Values estimated by a neural network for known or invented materials (not calculations).

orthorhombic CoIr₂Rh₂ (space group No. 71) by ML-r²SCAN → minimum plasma frequency 4.45 eV
tetragonal Ir₂ScSrP (space group No. 129) by ML-r²SCAN → minimum plasma frequency 2.71 eV
Pd5ZnMg2 (space group Cmmm) by ML-r²SCAN → minimum plasma frequency 4.81 eV
Ba4Ca2Sn8PtAu (space group R-3m) by ML-r²SCAN → minimum plasma frequency 1.39 eV
orthorhombic Tl₄Mg₅Pr₃ (space group No. 71) by ML-r²SCAN → minimum plasma frequency 1.83 eV
Ta2Te3S (space group P-1) by ML-r²SCAN → minimum plasma frequency 1.01 eV
hexagonal MgPt₃Sc₂Si₄ (space group No. 176) by ML-r²SCAN → minimum plasma frequency 2.86 eV
Zr2BeBiB2C (space group Imm2) by ML-r²SCAN → minimum plasma frequency 2.40 eV
monoclinic Sn₂Ni₃La (space group No. 4) by ML-r²SCAN → minimum plasma frequency 2.05 eV
orthorhombic MgIrFe (space group No. 63) by ML-r²SCAN → minimum plasma frequency 2.75 eV
Sr4LaY2In2Fe2 (space group R-3m) by ML-r²SCAN → minimum plasma frequency 1.28 eV
orthorhombic Pd₈Ir₈Ti₃Y₉ (space group No. 65) by ML-r²SCAN → minimum plasma frequency 2.19 eV
Hf2NGa (space group R-3m) by ML-r²SCAN → minimum plasma frequency 4.26 eV
monoclinic CoY₃La (space group No. 12) by ML-r²SCAN → minimum plasma frequency 1.50 eV
orthorhombic Ir₆Ni₃Cu₂ZnTi₁₂ (space group No. 38) by ML-r²SCAN → minimum plasma frequency 1.75 eV
monoclinic Cu₅Ge₂Se₇ (space group No. 5) by ML-r2SCAN+rVV10 → minimum plasma frequency 1.91 eV